bismuth(0001) on Al<sub>2</sub>SiO<sub>5</sub>(101) by ML-r2SCAN+rVV10 with HSE06 band edges → electron barrier 2.72 eV
Al2WN4 (I-4), interstitial N by ML-r2SCAN with HSE06 band edges (remark: further charges may be stable) → transition level above valence band (0/-1) 2.53 eV
AgMg2InSe4 (I-42m), N on Se's site by ML-HSE06 hybrid DFT (remark: further charges may be stable) → transition level above valence band (0/-1) 0.48 eV
ordered Na<sub>2</sub>LiSnAsSe<sub>0.5</sub>S<sub>5.5</sub> (Fddd) by ML-HSE06 hybrid DFT → estimated band gap 2.56 eV
4H-SiC channel with an a-Zn<sub>0.7</sub>Y<sub>0.3</sub>O<sub>1.15</sub> dielectric by ML-r2SCAN with hybrid band edges (remark: a learned potential made the glass; this method failed a lab check) → electron barrier -1.35 eV
Tl<sub>2</sub>Ge<sub>7</sub>Se<sub>7</sub>S<sub>8</sub> (Cm), Sb-on-Ge substitution by ML-HSE06 hybrid DFT (remark: further charges may be stable) → transition level above valence band (+1/0) 1.43 eV
a-Al<sub>2</sub>O<sub>3</sub> with a Ga<sub>3</sub>Au overlayer by ML-r2SCAN meta-GGA (remark: a learned potential made the glass; this method failed a lab check) → effective work function 3.93 eV
ordered AgAlSe<sub>1.5</sub>S<sub>0.5</sub> (C2), N-on-S substitution by ML-HSE06 hybrid DFT (remark: further charges may be stable) → transition level above valence band (0/-1) 0.42 eV
Cr on Si(110), with segregated Zn by ML-r2SCAN with HSE06 band edges (remark: this method failed a lab check) → electron barrier 0.44 eV
Cd<sub>0.6875</sub>Zn<sub>0.3125</sub>Te/Al<sub>0.875</sub>Ga<sub>0.125</sub>As<sub>0.625</sub>Sb<sub>0.375</sub> heterostructure (substrate: Zn<sub>0.375</sub>Cd<sub>0.625</sub>Te(001)) by ML-HSE06+SOC (remark: this method failed a lab check) → hole barrier from the first layer into the second -0.34 eV
amorphous Si63Zr34Ni3 oxide by ML-r2SCAN+rVV10 (remark: a learned potential made the glass) → density 3.26 g/cm³
GaSb<sub>0.5625</sub>As<sub>0.4375</sub>/Al<sub>0.625</sub>Ga<sub>0.375</sub>N<sub>0.375</sub>Sb<sub>0.625</sub> heterostructure (substrate: InP(001)) by ML-HSE06+SOC (remark: this method failed a lab check) → electron barrier from the first layer into the second 0.40 eV
a-AlSiPO<sub>x</sub> (Al:Si:P = 46:35:19) by ML-r2SCAN meta-GGA (remark: a learned potential made the glass) → static dielectric constant 5.04
bilayer SnI<sub>4</sub>O<sub>12</sub> by ML-r2SCAN+rVV10 (remark: this method failed a lab check) → work of separation 0.732 J/m²
a-Al<sub>2</sub>O<sub>3</sub> with an AlSc overlayer, interfacial oxygen 2 nm⁻² by ML-r2SCAN meta-GGA (remark: a learned potential made the glass; this method failed a lab check) → effective work function 3.51 eV
a-Sn–Ge–As–Sb (5 at.% Sn, 52 at.% Ge, 20 at.% As and 23 at.% Sb) by ML-r2SCAN+rVV10 (remark: a learned potential made the glass) → formation energy 0.12 eV/atom
Y<sub>3</sub>Al<sub>3</sub>N(100) (Fd-3m) by ML-r2SCAN meta-GGA → surface energy 1.33 J/m2
CaLa2S4 (Pnma), Ca on La's site by ML-r2SCAN with HSE06 band edges (remark: further charges may be stable) → transition level above valence band (0/-1) 0.36 eV
platinum(111) on molybdenum diboride (10−14) by ML-r2SCAN+rVV10 (remark: this method failed a lab check) → work of separation 4.01 J/m²
Pd<sub>3</sub>W<sub>2</sub>(130) (Cmcm) by ML-RPBE → adsorption energy of H by RPBE -0.54 eV
C2ZrO6 (P-31m) by ML-r2SCAN meta-GGA (remark: without LO-TO splitting) → highest zone-center phonon frequency 1554 cm-1
Ti4Cu8Ga3Sb (Pm-3m) by ML-r2SCAN meta-GGA → bulk modulus 145 GPa
Au<sub>2</sub>TeBr<sub>6</sub> (R-3) by ML-r2SCAN+rVV10 (remark: without LO-TO splitting) → highest zone-center phonon frequency 202 cm-1
Zr<sub>8</sub>Ti<sub>4</sub>PC<sub>15</sub>S<sub>2</sub> (Cm) by ML-r2SCAN meta-GGA → shear modulus 128 GPa